Values estimated by a neural network for known or invented materials

## YSi₂(10-10) (P6/mmm) on a Li₂Se(110) (Fm-3m) substrate, coincidence cell 3
ML-r2SCAN+rVV10 with HSE06 band edges results
remark: this method failed a lab check
n-type barrier height: 1.71 eV

## NiS(11-20) (R3m) on an AgGaTe₂(103) (I-42d) substrate
ML-r2SCAN+rVV10 with HSE06 band edges results
remark: this method failed a lab check
n-type barrier height: 0.77 eV

## LaPd₃(100) (Pm-3m) on a GeO₂(101) (P4₂/mnm) substrate
ML-r2SCAN+rVV10 with HSE06 band edges results
remark: this method failed a lab check
n-type barrier height: 0.58 eV

## NbIr(110) (P4/mmm) on a Ba₂Ge(100) (Pnma) substrate
ML-r2SCAN+rVV10 with HSE06 band edges results
remark: this method failed a lab check
n-type barrier height: 0.01 eV

## Ni₃Ge(100) (Pm-3m) on a ZnO(11-20) (P6₃mc) substrate
ML-r2SCAN+rVV10 with HSE06 band edges results
remark: this method failed a lab check
n-type barrier height: 0.18 eV

## NbO(100) (Pm-3m) on an AlGaAs₂(112) (P-4m2) [zincblende (110)] substrate
ML-r2SCAN+rVV10 with HSE06 band edges results
remark: this method failed a lab check
n-type barrier height: 1.03 eV

## P63/mmc PtSb(10-10) on P4/nmm Ba2OTe(001)
ML-r2SCAN+rVV10 with HSE06 band edges results
remark: this method failed a lab check
n-type barrier height: 1.29 eV

## Cu(111) (Fm-3m) on a Sm₂O₂Se(01-11) (P-3m1) substrate
ML-r2SCAN+rVV10 with HSE06 band edges results
remark: this method failed a lab check; 4f levels left out
n-type barrier height: 1.21 eV

## NdPt₂(110) (Fd-3m) on a NdAlS₃(110) (Pm-3m) substrate, coincidence cell 2
ML-r2SCAN+rVV10 with HSE06 band edges results
remark: this method failed a lab check; 4f levels left out
n-type barrier height: -0.11 eV

## P21/m HfTe3(001) on P-6m2 InSe(0001)
ML-r2SCAN+rVV10 with HSE06 band edges results
remark: this method failed a lab check
n-type barrier height: 0.45 eV

## P4/mmm NbIr(101) on I4/mmm Sr2TiO4(001)
ML-r2SCAN+rVV10 with HSE06 band edges results
remark: this method failed a lab check
n-type barrier height: -0.07 eV

## Cu₆Sn₅(001) (C2/c) on a Ba₂NF(10-14) (R-3m) substrate
ML-r2SCAN+rVV10 with HSE06 band edges results
remark: this method failed a lab check
n-type barrier height: 0.58 eV

## P63/mmc Hf(10-10) on Fd-3m C(110)
ML-r2SCAN+rVV10 with HSE06 band edges results
remark: this method failed a lab check
n-type barrier height: 4.26 eV

## Pm-3m TbMg(110) on I4/mmm Na2HgO2(001)
ML-r2SCAN+rVV10 with HSE06 band edges results
remark: this method failed a lab check; 4f levels left out
n-type barrier height: 0.92 eV

## MgB₂(10-11) (P6/mmm) on a Cu₂HgSiTe₄(001) (I-42m) substrate
ML-r2SCAN+rVV10 with HSE06 band edges results
remark: this method failed a lab check
n-type barrier height: 0.11 eV

## MoN(11-20) (P6₃mc) on a ZrS₃(001) (P2₁/m) substrate
ML-r2SCAN+rVV10 with HSE06 band edges results
remark: this method failed a lab check
n-type barrier height: 0.21 eV

## CoSi(110) (P2₁3) on a CuAlS₂(101) (I-42d) substrate
ML-r2SCAN+rVV10 with HSE06 band edges results
remark: this method failed a lab check
n-type barrier height: 1.81 eV

## Au(111) (Fm-3m) on a GeO₂(110) (P4₂/mnm) substrate, coincidence cell 3
ML-r2SCAN+rVV10 with HSE06 band edges results
remark: this method failed a lab check
n-type barrier height: 0.22 eV

## SrSn₂As₂(0001) (R-3m) on a La₂O₂Se(01-11) (P-3m1) substrate
ML-r2SCAN+rVV10 with HSE06 band edges results
remark: this method failed a lab check
n-type barrier height: 1.65 eV

## C2/m CuAl(10-1) on C2/m BiSe2(100)
ML-r2SCAN+rVV10 with HSE06 band edges results
remark: this method failed a lab check
n-type barrier height: 0.41 eV

## ZrRu(111) (Pm-3m) on a K₂Te(110) (Fm-3m) substrate, coincidence cell 2
ML-r2SCAN+rVV10 with HSE06 band edges results
remark: this method failed a lab check
n-type barrier height: 0.57 eV

## Ag(110) (Fm-3m) on an AlSb(110) (F-43m) substrate
ML-r2SCAN+rVV10 with HSE06 band edges results
remark: this method failed a lab check
n-type barrier height: 1.06 eV

## Ta₂N(10-10) (P-31m) on an IrF₃(10-11) (R-3c) substrate
ML-r2SCAN+rVV10 with HSE06 band edges results
remark: this method failed a lab check
n-type barrier height: 1.73 eV

## MnPd(110) (P4/mmm) on a SrS₂(112) (I4/mcm) substrate
ML-r2SCAN+rVV10 with HSE06 band edges results
remark: this method failed a lab check
n-type barrier height: 1.42 eV

## FePt(001) (P4/mmm) on a WS₂(0001) (P6₃/mmc) substrate
ML-r2SCAN+rVV10 with HSE06 band edges results
remark: this method failed a lab check
n-type barrier height: 0.66 eV

## Al(111) (Fm-3m) on a Ba₃P₂O₈(0001) (R-3m) substrate
ML-r2SCAN+rVV10 with HSE06 band edges results
remark: this method failed a lab check
n-type barrier height: 4.33 eV

## Mo₂B(001) (I4/mcm) on a Si₂N₂O(110) (Cmc2₁) substrate
ML-r2SCAN+rVV10 with HSE06 band edges results
remark: this method failed a lab check
n-type barrier height: 3.44 eV

## R-3m Bi(01-12) on P42/m La2Pd2O5(110)
ML-r2SCAN+rVV10 with HSE06 band edges results
remark: this method failed a lab check
n-type barrier height: 1.00 eV

## P63/mmc Ti2AlN(0001) on Pnma SrIn2O4(101), fit 4
ML-r2SCAN+rVV10 with HSE06 band edges results
remark: this method failed a lab check
n-type barrier height: -0.13 eV

## CuAl₂(110) (I4/mcm) on a SrSe(100) (Fm-3m) substrate, coincidence cell 2
ML-r2SCAN+rVV10 with HSE06 band edges results
remark: this method failed a lab check
n-type barrier height: 0.94 eV

## LuPd(100) (Pm-3m) on an Al₂O₃(100) (C2/m) substrate
ML-r2SCAN+rVV10 with HSE06 band edges results
remark: this method failed a lab check
n-type barrier height: 1.27 eV

## MgAg(100) (Pm-3m) on a CaBr₂(010) (Pnnm) substrate
ML-r2SCAN+rVV10 with HSE06 band edges results
remark: this method failed a lab check
n-type barrier height: 2.03 eV